Note: every value here is a machine-learned estimate of the named method's result; none was calculated or measured. Some random noise has been added.

The ML-predicted hybrid DFT (HSE06) binding energy Eb for neutral pair from neutral constituents (> 0 is attractive) for an O–Cr defect pair (O_{i}–Cr_{i}) in ZnTe is 3.73 eV.
In this work, the Eb (neutral defects, positive = bound) for the Agᵢ–Cd_Sc pair in cubic Sc₂O₃ (Ia3̄) at the ML-predicted hybrid DFT (HSE06) level is 5.4 eV.
Property: pairing energy (neutral pair from neutral constituents, positive = bound); system: interstitial C next to interstitial Ti in cubic Sc2O3 (Ia-3); ML-predicted hybrid DFT (HSE06) value: 4.1 eV.
The ML-predicted hybrid DFT (HSE06) functional places the pair binding energy for neutral defects (energy cost of separating the pair) for a defect pair of Sr-site Re and the Zr interstitial in tetragonal SrTiO₃ (I4/mcm) at about 5.0 eV.
If ML-predicted hybrid DFT (HSE06) is used for a pair made of an interstitial chromium atom and molybdenum replacing gallium (Cr_i–Mo_Ga) in zinc-blende gallium(III) antimonide, the resulting binding energy (positive if they attract) (between neutral defects) is 2.0 eV.
Our ML-predicted hybrid DFT (HSE06) estimate of the binding energy (separated minus paired, all defects neutral) for a defect pair in ML MoSe₂ with phosphorus on the Mo sublattice next to a vacant Se site is 3.2 eV.
With ML-predicted hybrid DFT (HSE06), the binding energy (positive if they attract) (between neutral defects) for the Sb_{C}-Cu_{i} associate in zinc-blende silicon carbide is -0.3 eV.
In ML-predicted hybrid DFT (HSE06), the binding energy (positive if they attract) (between neutral defects) associated with Fe at the Zn position complexed with Ba at the Zn position in cubic zinc monosulfide is 1.0 eV.
We consider the Al-Sn pair (Al_{Zn}–Sn_{Zn}) in zinc(II) oxide (ZnO), for which the ML-predicted hybrid DFT (HSE06) binding energy (positive if they attract) (between neutral defects) is 0.63 eV.
If you need the association energy (energy released on pairing, with all species neutral) for arsenic at a site normally held by W in the first coordination shell of the Br_S substitutional defect in ML WS₂, ML-predicted hybrid DFT (HSE06) gives 2.7 eV.
Going by ML-predicted hybrid DFT (HSE06), the binding energy (positive if they attract) (between neutral defects) for Co on Ga's site next to interstitial Al in zinc-blende GaAs (F-43m) should be 2.1 eV.
